Surrogate-model predictions

We ran ML-predicted r²SCAN+rVV10 on Fm-3m Au(100) on Pnma FeB(210) and found that its work of separation is 2.6 J/m².
When the tetragonal FePt(001)/cubic FeSi(100) interface is calculated with ML-predicted r²SCAN+rVV10 (remark: this method failed a lab check: work of separation), the work of separation is 4.2 J/m².
When Pnma TiSi(110) on C2/m NbTe2(10-1) is calculated with ML-predicted r²SCAN+rVV10, the work of separation is 1 J/m².
When the cubic LaPt₂(111)/hexagonal Pd₂Ge(112̄1) interface is calculated with ML-predicted r²SCAN+rVV10, the work of separation is 2.8 J/m².
When Fe(110) on B-ended VB2(0001) (aluminium diboride structure) is calculated with ML-predicted r²SCAN+rVV10 (remark: this method has passed no lab check, and failed one on pairs that react), the work of separation is 5.1 J/m².
We ran ML-predicted r²SCAN+rVV10 on the hexagonal LaCu₂(0001)/cubic Na(110) interface and found that its work of separation is 1.3 J/m².
When P63/mmc AlTi4N3(0001) on P63mc MgTe(10-10) is calculated with ML-predicted r²SCAN+rVV10 (remark: this method failed a lab check: work of separation), the work of separation is 1.8 J/m².
We ran ML-predicted r²SCAN+rVV10 on the cubic YIr₂(110)/tetragonal NbAs(001) interface and found that its work of separation is 4.5 J/m².
We ran ML-predicted r²SCAN+rVV10 on the orthorhombic HfSi(001)/monoclinic Nb₂O₅(111) interface (remark: this method failed a lab check: work of separation) and found that its work of separation is 1.8 J/m².
We ran ML-predicted r²SCAN+rVV10 on P63/mmc Hf(0001) on Pmmn Cu3Ge(001) and found that its work of separation is 3.6 J/m².
We ran ML-predicted r²SCAN+rVV10 on the hexagonal YGa₂(0001)/cubic Ta₃Al₂C(110) interface and found that its work of separation is 3 J/m².
We ran ML-predicted r²SCAN+rVV10 on the tetragonal Zr₉S₂(001)/cubic ZrN(100) interface and found that its work of separation is 2.9 J/m².
We ran ML-predicted r²SCAN+rVV10 on the orthorhombic K₂Se₃(010)/tetragonal ZrO₂(001) interface and found that its work of separation is 0.5 J/m².
When the tetragonal Hf₃Te₂(001)/hexagonal YB₂(101̄1) interface is calculated with ML-predicted r²SCAN+rVV10, the work of separation is 0.9 J/m².
We ran ML-predicted r²SCAN+rVV10 on the hexagonal AlN(101̄0)/orthorhombic ZnCl₂(110) interface and found that its work of separation is 1.1 J/m².
We ran ML-predicted r²SCAN+rVV10 on P6/mmm TiB2(10-12) on Pnma TiB(001) and found that its work of separation is 6.7 J/m².
When the cubic Pt(111)/cubic InSb(111)B interface is calculated with ML-predicted r²SCAN+rVV10 (remark: this method failed a lab check: work of separation), the work of separation is 2.3 J/m².
When the cubic BaTe(100)/cubic Cs₂TeCl₆(110) interface is calculated with ML-predicted r²SCAN+rVV10, the work of separation is 0.2 J/m².
When Pm-3n W(110) on Pm-3n Mo3Ge(110) is calculated with ML-predicted r²SCAN+rVV10, the work of separation is 6.9 J/m².
When F-43m NiMnSb(111) on Cc Cu2GeS3(010) is calculated with ML-predicted r²SCAN+rVV10 (remark: this method failed a lab check: work of separation), the work of separation is 2 J/m².
When Fm-3m Co2FeAl(111) on Cmcm CaAg(010) is calculated with ML-predicted r²SCAN+rVV10, the work of separation is 2.3 J/m².
We ran ML-predicted r²SCAN+rVV10 on the tetragonal TiSb₂(101)/orthorhombic SrZnO₂(101) interface (remark: this method failed a lab check: work of separation) and found that its work of separation is 1.1 J/m².
We ran ML-predicted r²SCAN+rVV10 on Ta₂C(011̄1) (anti-CdI2 structure) with an Ir(001) overlayer (remark: this method has passed no lab check, and failed one on pairs that react) and found that its work of separation is 5.4 J/m².
We ran ML-predicted r²SCAN+rVV10 on the orthorhombic PtSi(100)/cubic Ti₂C(111) interface and found that its work of separation is 4.5 J/m².